Properties predicted by machine learning

[ML-r2SCAN] HfP₂U(100) (I4₁/amd): workfunction = 3.38 eV
[ML-r2SCAN] melt-quenched amorphous TaSiZrOx (Ta:Si:Zr = 59:22:19) (remark: a learned potential made the glass): total dielectric constant (electronic + ionic) = 14.3
[ML-r2SCAN+rVV10 with HSE06 band edges] single-layer PbI₂ contacted by CoSi₂(111) (remark: this method failed a lab check): n-type barrier height = 0.74 eV
[ML-r2SCAN+rVV10 with HSE06 band edges] single-layer HfS₂ contacted by Pb(110) (remark: this method failed a lab check): n-type barrier height = 0.24 eV
[ML-r2SCAN] HoWMo (P4/nmm): shear modulus = 57 GPa
[ML-r2SCAN with hybrid band edges] amorphous Hf0.9Zr0.1O2 on 4H-SiC (remark: a learned potential made the glass; this method failed a lab check): conduction-band offset (Hf₀.₉Zr₀.₁O₂ minus 4H-SiC) = 0.82 eV
[an ML model of a learned potential] GeAsSeS glass (atomic ratio Ge:As:Se:S = 11:19:16:54): density (d) = 2.96 g/cm^3
[ML-r2SCAN] Pd3Au5 (P-4m2): ΔH_f = -0.08 eV per atom
[ML-r2SCAN] CuMgSnS4 (Imma), (101) surface: surface energy σ = 0.48 J m⁻²
[ML-r2SCAN] Ca₂La₄Pd₃ (Fmmm): predicted bandgap = 0.00 eV
[ML-r2SCAN+rVV10 with HSE06 band edges] Cu₃Au(111)/TiO₂(110) (brookite type): n-type barrier height = 0.43 eV
[ML-r2SCAN] C8H6N2O5W (P-1): average linear thermal expansivity at room temperature = 19.3 ppm/K